compound  symmetry  theory  remark  result
Pt2RhZn8  Immm  ML-DFT-r2SCAN  -  predicted E_gap 0.00 eV
Pt2SbY2  Immm  ML-DFT-r2SCAN  -  ωp 4.07 eV
film of Re3Ru on a-SiO2  -  ML-DFT-r2SCAN  a learned potential made the glass  work of adhesion Wad for rigid separation 1.10 J/m2
amorphous Cr79Hf21 oxynitride with 52% N  -  ML-DFT-r2SCAN  a learned potential made the glass  static dielectric constant 20.7
N5Sc4Y  P63/mmc  ML-DFT-r2SCAN  -  compression modulus 194 GPa
amorphous Si0.88Ti0.12O0.82N0.79  -  ML-r2SCAN with HSE06's shift  a learned potential made the glass; this method failed a lab check  predicted E_Tauc 3.54 eV
O7SbTa2  P1  ML-r2SCAN+rVV10  -  predicted E_gap 2.59 eV
Bi(CH2)Cl  Pmma  ML-r2SCAN+rVV10  -  hole effective mass mh* 0.61 m0
amorphous Lu1O1.29N0.14 on GaN  -  ML-r2SCAN with hybrid band edges  a learned potential made the glass; this method failed a lab check  conduction band discontinuity ΔEc (positive if higher in Lu1O1.29N0.14) 1.20 eV
film of BeMn on a-Al2O3, with 4.5 interfacial O atoms per nm²  -  ML-DFT-r2SCAN  a learned potential made the glass  work of adhesion Wad for rigid separation 2.51 J/m2
CaZr2RuPbO11  P-1  ML-DFT-r2SCAN  -  ΔEf -2.14 eV/atom
interface between tin(100) and yttrium orthovanadate (100)  -  ML-r2SCAN+rVV10 with HSE06 band edges  -  barrier height ΦBn 0.29 eV
AgS2Te2ThY  P-1  ML-DFT-r2SCAN  without LO-TO splitting  highest phonon wavenumber at q = 0 (without LO–TO splitting) 296 1/cm
Al0.875In0.125P–aluminum arsenide heterointerface, (110) orientation, at the in-plane lattice constant of GaP  -  ML-HSE06 + SOC  this method failed a lab check  valence band discontinuity ΔEv (positive if higher in In0.125Al0.875P) -0.59 eV
amorphous La2O3-Al2O3-B2O3 (molar ratio 45:36:19)  -  ML-r2SCAN+rVV10  a learned potential made the glass  density (d) 4.74 g/cc
a-Y0.9Si0.1O1.33N0.15 in contact with silicon  -  ML-r2SCAN with hybrid band edges  a learned potential made the glass; this method failed a lab check  conduction band discontinuity ΔEc (positive if higher in Y0.9Si0.1O1.33N0.15) 1.65 eV
Zn3P2  P42/nmc  an ML model of an optimally tuned hybrid with spin-orbit coupling  -  predicted E_gap 1.19 eV
B3 aluminum antimonide (110)/cubic beryllium selenide (100), coincidence cell 2  -  ML-r2SCAN+rVV10 with HSE06 band edges  -  valence band discontinuity ΔEv (positive if higher in AlSb) 1.21 eV
amorphous Ga88In12 oxide  -  ML-r2SCAN+rVV10  a learned potential made the glass  formation energy -1.98 eV/atom
IrNaO4Y  P21/c  ML-r2SCANh  -  predicted E_gap 0.92 eV
CaPdF5  C2/c  ML-r2SCAN and HSE06  -  ε(0) 6.10
CClF3MgTl  P212121  ML-DFT-HSE06  -  predicted E_gap 5.40 eV
PdHf7O16  C2/m  ML-r2SCANh  -  ε(0) 19.9
Cl6K2RbV  P-1  ML-r2SCAN+U+rVV10  -  predicted E_gap 1.58 eV